Machine-learning estimates, not calculations

estimated r²SCAN+rVV10 run on cubic PtAl (100) on β-Mo2N (101) finished: interfacial work of separation = 3.67 J/m²
estimated r²SCAN+rVV10 run on rhombohedral Ti2O3 (0001) on cubic BaZrO3 (110) (remark: this method failed a lab check: work of separation) finished: interfacial work of separation = 2.01 J/m²
estimated r²SCAN+rVV10 run on trigonal PtSe2 (0001) on trigonal Er2O2Se (0001) (remark: this method failed a lab check: work of separation) finished: interfacial work of separation = 0.56 J/m²
estimated r²SCAN+rVV10 run on Al-terminated Ti2AlN (0001) (211 MAX type)–Na (110) interface (remark: this method has passed no lab check, and failed one on pairs that react) finished: interfacial work of separation = 0.92 J/m²
estimated r²SCAN+rVV10 run on I4/mmm Ca4Bi2O(001) on P42/mnm TiO2(100) finished: interfacial work of separation = 0.97 J/m²
estimated r²SCAN+rVV10 run on orthorhombic Cr3C2 (001) on CsCl-type NdCd (110) finished: interfacial work of separation = 3.21 J/m²
estimated r²SCAN+rVV10 run on α-Ta (110) on monoclinic Pb2O3 (100) (remark: this method failed a lab check: work of separation) finished: interfacial work of separation = 3.69 J/m²
estimated r²SCAN+rVV10 run on P6/mmm LaCu2(0001) on Im-3m Li(110) finished: interfacial work of separation = 1.81 J/m²
estimated r²SCAN+rVV10 run on cubic BaO (100) on perovskite YScO3 (100) finished: interfacial work of separation = 1.05 J/m²
estimated r²SCAN+rVV10 run on CaWO4 (112) (scheelite type)–Ni (111) interface (remark: this method failed a lab check: a work of adhesion's change between two substrates) finished: interfacial work of separation = 0.92 J/m²
estimated r²SCAN+rVV10 run on Fm-3m K2Pt(110) on F-43m ScNiSb(110) finished: interfacial work of separation = 1.37 J/m²
estimated r²SCAN+rVV10 run on trigonal GaAsO4 (0001) on rhombohedral MoS2 (0001) finished: interfacial work of separation = 0.38 J/m²